# A fitted model's guesses for possibly hypothetical materials (not simulated directly)

With ML-HSE06, we obtain for the (211) surface of Na2SiO3 (space group P212121) (from the bulk band edges) an ionization potential (IP) of 6.46 eV.